{"compound": "Ca₂AlCrO₅", "space_group": "Ima2", "method": "ML-r2SCAN+U", "electron effective mass [m₀]": 1.0}